Estimated by a model fitted to DFT

ZrO₂ (P4₂/nmc), Si hopping between interstitial positions, tetragonal, q = 0 by ML-estimated r2SCAN meta-GGA -> migration barrier 1.32 eV
alpha-Al₂O₃ (R-3c), Cu interstitial neighboring Si on the Al site (Cuᵢ–Si_Al) by ML-predicted HSE06 hybrid DFT -> Eb for Si_Al[+] + Cuᵢ[+] -> (Si_Al–Cuᵢ)[2+] (positive means attraction) -0.18 eV
diamond (C), Sb substitutional neighboring an Al substitutional (SbC–AlC) by ML-HSE06 hybrid DFT -> Eb for neutral defects (positive means attraction) 4.08 eV
α-GaN, Cr interstitial neighboring As on the N site (Crᵢ–As_N) by estimated HSE06 hybrid DFT -> Eb for neutral defects (positive means attraction) 0.4 eV
beta-Ga2O3 (C2/m), P on O's site next to Re on Ga's site by ML-predicted HSE06 hybrid DFT (remark: shallow levels aren't counted) -> trap level Et − Ev (3+/2+) 1.76 eV
BeO (P63mc), Au migration by the interstitial mechanism, wurtzite, charge -1 by ML-estimated HSE06 hybrid DFT -> migration barrier 1 eV
bixbyite In2O3 (Ia-3), Ca on In's site next to Si on In's site by ML-estimated HSE06 hybrid DFT (remark: shallow levels aren't counted) -> trap depth Ec − Et (2+/+) 2.24 eV
GaSb (F-43m), B hopping between interstitial positions, zinc-blende, q = 0 by estimated r2SCAN meta-GGA -> migration barrier 0.66 eV